scandium tantalum phosphide (Sc4TaP5) in P63cm | ML-r²SCAN+rVV10 | average volume per atom: 18.3 Å³ per atom